ML-r²SCAN predicts that La2IrGe3 (lanthanum iridium germanide) (space group R32, no. 155) has a visible light transmittance of a 10 nm film of 25.4 %.
ML-r²SCAN predicts that Sc2CoIn4Si2 (scandium cobalt indium silicide) (space group I4/mmm, no. 139) has a visible light transmittance of a 10 nm film of 20.8 %.
ML-r²SCAN predicts that La2RuCu intermetallic (space group P21/m, no. 11) has a visible light transmittance of a 10 nm film of 18.8 %.
ML-r²SCAN gives Sc4Zn2Fe5 intermetallic (space group P2/m, no. 10) a visible light transmittance of a 10 nm film of 27.0 %.
ML-r²SCAN gives YAuAl4Ga2 intermetallic (space group P-1, no. 2) a visible light transmittance of a 10 nm film of 14.0 %.
ML-r²SCAN gives Hf2CoCu intermetallic (space group P21/m, no. 11) a visible light transmittance of a 10 nm film of 24.3 %.
ML-r²SCAN gives TaGa2Al intermetallic (space group P4/mmm, no. 123) a visible light transmittance of a 10 nm film of 21.7 %.
ML-r²SCAN predicts that ZrGa2Ge2 (zirconium gallium germanide) (space group P-3m1, no. 164) has a visible light transmittance of a 10 nm film of 17.2 %.
ML-r2SCAN+rVV10 predicts that Sc2SiTe5 (space group P4/mmm) has a visible light transmittance of a 10 nm film of 33.4 %.
ML-r²SCAN gives ZnGa15Ag2Au21 intermetallic (space group Cmc21, no. 36) a visible light transmittance of a 10 nm film of 19.1 %.
ML-r²SCAN predicts that BaHfNi (space group P4/nmm) has a visible light transmittance of a 10 nm film of 31.5 %.
ML-r²SCAN predicts that Mg8Pt2Au intermetallic (space group P-3c1, no. 165) has a visible light transmittance of a 10 nm film of 27.6 %.
ML-r²SCAN predicts that Ta2NbRu intermetallic (space group Fm-3m, no. 225) has a visible light transmittance of a 10 nm film of 13.7 %.
ML-r²SCAN gives Ca3AgPt4N4 (space group R3m) a visible light transmittance of a 10 nm film of 53.8 %.
ML-r²SCAN predicts that Y5AsO4 (space group I4/mmm, no. 139) has a visible light transmittance of a 10 nm film of 73.1 %.
ML-r²SCAN predicts that BaSc4P2S (space group P2/m, no. 10) has a visible light transmittance of a 10 nm film of 51.4 %.
ML-r²SCAN gives Ir3Si4 (iridium silicide) (space group Pma2, no. 28) a visible light transmittance of a 10 nm film of 32.7 %.
ML-r²SCAN predicts that Zr8In4Zn intermetallic (space group Pmm2, no. 25) has a visible light transmittance of a 10 nm film of 26.5 %.
ML-r²SCAN gives Y3O2Si4 (space group C2/m, no. 12) a visible light transmittance of a 10 nm film of 35.6 %.
ML-r²SCAN gives Mg4Ir2InSn intermetallic (space group P-6m2, no. 187) a visible light transmittance of a 10 nm film of 33.0 %.
ML-r²SCAN predicts that Ga2CoInN (gallium cobalt indium nitride) (space group P4/mmm, no. 123) has a visible light transmittance of a 10 nm film of 19.1 %.
ML-r²SCAN predicts that CaNi4Ir2 intermetallic (space group P42/mnm, no. 136) has a visible light transmittance of a 10 nm film of 18.5 %.
ML-r²SCAN predicts that AgCoAu4 (space group P4/mbm) has a visible light transmittance of a 10 nm film of 29.0 %.
ML-r²SCAN predicts that Cd5Mg3SbN (space group P21/m, no. 11) has a visible light transmittance of a 10 nm film of 16.5 %.
ML-r²SCAN gives RhAl4Ge (rhodium aluminum germanide) (space group I41/amd, no. 141) a visible light transmittance of a 10 nm film of 21.0 %.
ML-r²SCAN gives Ce6Ca3CN2 (space group P-4, no. 81) a visible light transmittance of a 10 nm film of 43.9 %.
ML-r²SCAN gives RuRh4Au3N2 (ruthenium rhodium gold nitride) (space group P3m1, no. 156) a visible light transmittance of a 10 nm film of 21.6 %.
ML-r²SCAN predicts that Y3Zn4In2 intermetallic (space group P-6m2, no. 187) has a visible light transmittance of a 10 nm film of 36.6 %.
ML-r²SCAN gives TiPt6Sn intermetallic (space group R-3m, no. 166) a visible light transmittance of a 10 nm film of 11.0 %.
ML-r²SCAN predicts that RuAu3 intermetallic (space group Pm-3m, no. 221) has a visible light transmittance of a 10 nm film of 21.9 %.
ML-r²SCAN gives Sr2YPd9 intermetallic (space group P4/mmm, no. 123) a visible light transmittance of a 10 nm film of 25.6 %.
ML-r²SCAN gives La11InGa5Rh4 (space group R3m) a visible light transmittance of a 10 nm film of 23.7 %.